{"formula": "Ba8RhPt2Sn", "sg": "Cmmm", "xc": "ML-r²SCAN", "formation energy [eV per atom]": -0.5}